Estimated by a model fitted to DFT

## NaCl (100) grown on Rb2HgO2 (001)
estimated r2SCAN+rVV10 results
work of separation per unit area: 0.26 J m⁻²

## P-31m PbSb2O6(10-12) on Pbca PdS2(001)
estimated r2SCAN+rVV10 results
work of separation per unit area: 0.42 J m⁻²

## TaN (10-11) (P-62m) grown on MgAu (111)
estimated r2SCAN+rVV10 results
work of separation per unit area: 2.16 J m⁻²

## Pm-3m ScAl3(111) on Cmcm V2B3(010)
estimated r2SCAN+rVV10 results
work of separation per unit area: 3.8 J m⁻²